Predictions of a model fitted to DFT for possibly hypothetical materials (not calculations)

We ran an ML model of the study of a defect (r2SCAN, against HSE06's band edges) on the H_i defect in burnt lime (#225) (remark: further charges may be stable) and found that its mid-gap defect formation energy in the most favourable chemical-potential limit is 1.75 eV.

When Zr on Se's site in SnSe (Pnma) (in the growth that favours it most) is calculated with ML-r2SCAN+rVV10 with HSE06 band edges (remark: further charges may be stable), the formation energy (EF = Eg/2) is 2.93 eV.

We ran ML-r2SCAN+rVV10 with HSE06 band edges on the F_Se defect in TeSe2 (#166) (growth conditions most conducive to defect formation) (remark: further charges may be stable) and found that its formation energy (EF = Eg/2) is 0.36 eV.

We ran ML-r2SCAN with HSE06 band edges on the Ca_Ag defect in Ag7TaO6 (#7) (growth conditions most conducive to defect formation) (remark: further charges may be stable) and found that its formation energy (EF = Eg/2) is 0.91 eV.

We ran ML-r2SCAN with HSE06 band edges on the Bi_P defect in MoP2O7 (#4) (growth conditions most conducive to defect formation) (remark: further charges may be stable) and found that its formation energy (EF = Eg/2) is 2.74 eV.

When the Y_Te defect in AgZn2GaTe4 (#121) is calculated with an ML model of the study of a defect (r2SCAN+rVV10, against HSE06's band edges) (remark: further charges may be stable), the mid-gap defect formation energy in the most favourable chemical-potential limit is 3.56 eV.

We ran ML-r2SCAN with HSE06 band edges on the Hg_Mg defect in HgMg4Se5 (#160) (growth conditions most conducive to defect formation) (remark: further charges may be stable) and found that its formation energy (EF = Eg/2) is 0.00 eV.

We ran ML-r2SCAN+rVV10 with HSE06 band edges on the La_Cd defect in Ag2CdSnSe4 (#31) (growth conditions most conducive to defect formation) (remark: further charges may be stable) and found that its formation energy (EF = Eg/2) is 1.10 eV.

When the H_i defect in thenardite-type cadmium orthosilicate is calculated with an ML model of the study of a defect (r2SCAN, against HSE06's band edges) (remark: further charges may be stable), the mid-gap defect formation energy in the most favourable chemical-potential limit is -0.04 eV.

When the Sb_Sn defect in Cu6Zn3Sn3Se4S8 (#8) (growth conditions most conducive to defect formation) is calculated with ML-r2SCAN with HSE06 band edges (remark: further charges may be stable), the formation energy (EF = Eg/2) is 0.88 eV.

When the F_O defect in andalusite (Al2SiO5) (growth conditions most conducive to defect formation) is calculated with ML-r2SCAN with HSE06 band edges (remark: further charges may be stable), the formation energy (EF = Eg/2) is 0.25 eV.

When the Y_Cd defect in Cu2CdSiTe4 (#121) (growth conditions most conducive to defect formation) is calculated with ML-r2SCAN+rVV10 with HSE06 band edges (remark: further charges may be stable), the formation energy (EF = Eg/2) is 1.81 eV.

When F on Se's site in As2Se3 (P21/c) (in the growth that favours it most) is calculated with ML-r2SCAN+rVV10 with HSE06 band edges (remark: further charges may be stable), the formation energy (EF = Eg/2) is 1.14 eV.

When the O_S defect in Cd3TeS2 (#43) (growth conditions most conducive to defect formation) is calculated with ML-r2SCAN+rVV10 with HSE06 band edges (remark: further charges may be stable), the formation energy (EF = Eg/2) is 0.73 eV.

We ran an ML model of the study of a defect (r2SCAN+rVV10, against HSE06's band edges) on the Sn_i defect in PrSeI (#59) (remark: further charges may be stable) and found that its mid-gap defect formation energy in the most favourable chemical-potential limit is 1.36 eV.

When Al on Ge's site in Ag2GeS3 (Cmc21) is calculated with an ML model of the study of a defect (r2SCAN, against HSE06's band edges) (remark: further charges may be stable), the mid-gap defect formation energy in the most favourable chemical-potential limit is 0.35 eV.